ML-DFT-r2SCAN predicts that Zr3WFe4 intermetallic (Pmmm, no. 47) has a dip position in the reflection spectrum of 480 nm. ML-r²SCAN+rVV10 gives lanthanum rhodium arsenide (La2RhAs4) (Amm2, no. 38) a dip position in the reflection spectrum of 487 nm. ML-DFT-r2SCAN predicts that PdAu2W2 intermetallic (I4/mmm, no. 139) has a dip position in the reflection spectrum of 471 nm. ML-DFT-r2SCAN gives MgTa2Fe9 intermetallic (I4/mmm, no. 139) a dip position in the reflection spectrum of 455 nm. ML-DFT-r2SCAN gives Y2MgGe8Rh (Imm2) a dip position in the reflection spectrum of 464 nm. ML-DFT-r2SCAN predicts that magnesium scandium zinc phosphide (Mg2Sc7Zn10P4) (I4/mmm, no. 139) has a dip position in the reflection spectrum of 492 nm. ML-DFT-r2SCAN predicts that YPtSi (Pmmn) has a dip position in the reflection spectrum of 454 nm. ML-DFT-r2SCAN gives Zr3Re2Cu intermetallic (P4/mmm, no. 123) a dip position in the reflection spectrum of 449 nm. ML-DFT-r2SCAN gives Ba4Zn5In intermetallic (P4/mmm, no. 123) a dip position in the reflection spectrum of 587 nm. ML-DFT-r2SCAN gives beryllium silver selenide (Be4Ag2Se) (I4/mmm, no. 139) a dip position in the reflection spectrum of 469 nm. ML-DFT-r2SCAN gives AgGaZnIn2 intermetallic (I-4m2, no. 119) a dip position in the reflection spectrum of 587 nm. ML-DFT-r2SCAN predicts that Y4La3 intermetallic (I4/mmm, no. 139) has a dip position in the reflection spectrum of 593 nm.